Estimates, from a fitted model

ML-estimated elastic stiffness constant C11 [GPa]
Sm3Tl2Br11: 37
BaBrF$_{19}$Si$_{3}$Zn$_{3}$: 80
K$_{0.92}$Cs$_{0.08}$: 4.2
RbMnCl3: 44
SrZr6: 110
GeMn$_{5}$P$_{2}$ (I4/mcm): 190
Ag$_{2}$Au$_{3}$Fe$_{3}$: 160
Ir$_{0.7}$Au$_{0.3}$: 440